Formula, Space group, Functional, Estimated energy band gap [eV]
cubic AlGa4Ni4Pd2Y, I-43m, ML-HSE, 0.00
trigonal C2NO3Se6Y12, P3m1, ML-HSE, 0.00
Ca2InBiSb, Cmmm, ML-HSE, 0.00
orthorhombic lead titanium oxide (PbTiO3), Pnnm, ML-HSE, 3.31